# A fitted model's guesses for materials that may not exist

Calculations on P4/mmm MnAl(001) on R-3c TeO3(01-12) with ML-r2SCAN+rVV10 with HSE06 band edges (remark: this method failed a lab check) yield a φBn of -0.24 eV.

Calculations on SrCN2(01-12) with a Mo2C(010) overlayer with ML-r2SCAN+rVV10 with HSE06 band edges (remark: this method failed a lab check) yield a φBn of 1.58 eV.

Calculations on LaYO3(001) with a VTc(100) overlayer with ML-r2SCAN+rVV10 with HSE06 band edges (remark: this method failed a lab check) yield a φBn of 2.28 eV.

Calculations on MoSe2(0001) with a Pt(110) overlayer with ML-r2SCAN+rVV10 with HSE06 band edges (remark: this method failed a lab check) yield a φBn of 0.69 eV.

Calculations on hexagonal GaN(10-10) with a NiSi(011) overlayer with ML-r2SCAN+rVV10 with HSE06 band edges (remark: this method failed a lab check) yield a φBn of 0.98 eV.

Calculations on Ta2O5(110) with a Co2Si(101) overlayer with ML-r2SCAN+rVV10 with HSE06 band edges (remark: this method failed a lab check) yield a φBn of 1.46 eV.

Calculations on AlSb(111)B with a PdSi(011) overlayer, lattice match 2 with ML-r2SCAN+rVV10 with HSE06 band edges (remark: this method failed a lab check) yield a φBn of 1.01 eV.

With ML-r2SCAN+rVV10 with HSE06 band edges, we obtain for GaP(111)B with a Ni2Si(001) overlayer (remark: this method failed a lab check) a φBn of 1.45 eV.

With ML-r2SCAN+rVV10 with HSE06 band edges, we obtain for Ag2SeO4(011) with an AcH2(110) overlayer (remark: this method failed a lab check) a φBn of -0.05 eV.

With ML-r2SCAN+rVV10 with HSE06 band edges, we obtain for Fd-3m NdMg2(110) on R-3c Al2O3(0001), fit 3 (remark: this method failed a lab check; 4f levels left out) a φBn of 3.35 eV.

With ML-r2SCAN+rVV10 with HSE06 band edges, we obtain for MnF2(100) with a bcc W(110) overlayer (remark: this method failed a lab check) a φBn of 2.62 eV.

With ML-r2SCAN+rVV10 with HSE06 band edges, we obtain for BaHBr(001) with a Mn3Ga(001) overlayer (remark: this method failed a lab check) a φBn of 1.39 eV.

Calculations on Cmmm Nb5B6(010) on P-3m1 CaMg2N2(0001) with ML-r2SCAN+rVV10 with HSE06 band edges (remark: this method failed a lab check) yield a φBn of 1.19 eV.

With ML-r2SCAN+rVV10 with HSE06 band edges, we obtain for SiO2(101) (I-42d) with a Ti(0001) overlayer (remark: this method failed a lab check) a φBn of 2.43 eV.

Calculations on LaOBr(001) with a Rh(100) overlayer with ML-r2SCAN+rVV10 with HSE06 band edges (remark: this method failed a lab check) yield a φBn of 1.68 eV.

With ML-r2SCAN+rVV10 with HSE06 band edges, we obtain for Fm-3m Ac(110) on Pm-3m SrZrO3(100), fit 4 (remark: this method failed a lab check) a φBn of 0.40 eV.

Calculations on BiInO3(010) with a LaSe(100) overlayer with ML-r2SCAN+rVV10 with HSE06 band edges (remark: this method failed a lab check) yield a φBn of 1.14 eV.

With ML-r2SCAN+rVV10 with HSE06 band edges, we obtain for HfSiO4(101) with a CoSn2(101) overlayer (remark: this method failed a lab check) a φBn of 3.93 eV.

With ML-r2SCAN+rVV10 with HSE06 band edges, we obtain for AlSb(111)B with an YB12(110) overlayer, lattice match 2 (remark: this method failed a lab check) a φBn of 1.11 eV.

Calculations on Pb2ZrTiO6(110) [perovskite (100)] with a VRh3(110) overlayer with ML-r2SCAN+rVV10 with HSE06 band edges (remark: this method failed a lab check) yield a φBn of 0.94 eV.

With ML-r2SCAN+rVV10 with HSE06 band edges, we obtain for PtS(112) with a TiN(100) overlayer (remark: this method failed a lab check) a φBn of 0.80 eV.

Calculations on AlInN2(010) [wurtzite (10-10)] with a Nb3Ge(100) overlayer with ML-r2SCAN+rVV10 with HSE06 band edges (remark: this method failed a lab check) yield a φBn of 0.42 eV.

Calculations on Y2SiO5(20-1) with a BaMoO3(100) overlayer with ML-r2SCAN+rVV10 with HSE06 band edges (remark: this method failed a lab check) yield a φBn of 2.34 eV.

With ML-r2SCAN+rVV10 with HSE06 band edges, we obtain for P4/nmm ZrSiSe(001) on I41/a HfGeO4(112) (remark: this method failed a lab check) a φBn of 2.50 eV.

With ML-r2SCAN+rVV10 with HSE06 band edges, we obtain for Fm-3m Al(100) on C2/c Bi2Se3O10(110) (remark: this method failed a lab check) a φBn of 1.16 eV.

Calculations on KMgF3(100) with a fcc Co(100) overlayer with ML-r2SCAN+rVV10 with HSE06 band edges (remark: this method failed a lab check) yield a φBn of 3.98 eV.

Calculations on hexagonal BN(0001) with a W2C(010) overlayer with ML-r2SCAN+rVV10 with HSE06 band edges (remark: this method failed a lab check) yield a φBn of 2.50 eV.

With ML-r2SCAN+rVV10 with HSE06 band edges, we obtain for C2/c Cu6Sn5(100) on Pnma Ca2Si(001) (remark: this method failed a lab check) a φBn of 0.53 eV.

Calculations on ZrCoBi(110) with a Nb3Ge(110) overlayer with ML-r2SCAN+rVV10 with HSE06 band edges (remark: this method failed a lab check) yield a φBn of 0.47 eV.

Calculations on SnSe(010) (Cmcm) with a Pt(110) overlayer with ML-r2SCAN+rVV10 with HSE06 band edges (remark: this method failed a lab check) yield a φBn of 0.09 eV.

With ML-r2SCAN+rVV10 with HSE06 band edges, we obtain for ZrSiO4(110) with an AuSn4(001) overlayer (remark: this method failed a lab check) a φBn of 1.62 eV.

Calculations on P42/mnm RuO2(100) on I-42d CuGaTe2(103) with ML-r2SCAN+rVV10 with HSE06 band edges (remark: this method failed a lab check) yield a φBn of 1.00 eV.